Surrogate-model predictions

Formula & Method & Work of interfacial separation [J m-2] \\
\hline
P4/mmm Ba2Nb5O9(001) on P4/mmm TiAlN2(001) [rock salt (100)] & ML-predicted r2SCAN+rVV10 & 3.05 \\
R-3m SrSn2As2(0001) on P6/mmm ThNi2(0001) & ML-predicted r2SCAN+rVV10 & 2.27 \\